Properties predicted by machine learning for known or invented materials (not simulated directly)

ML-r2SCAN+SOC run on Li4HfSnO6 in P3 finished: SOC-corrected r2SCAN band gap = 4.60 eV
ML-r2SCAN+SOC run on LiPO3 in P31m finished: SOC-corrected r2SCAN band gap = 6.64 eV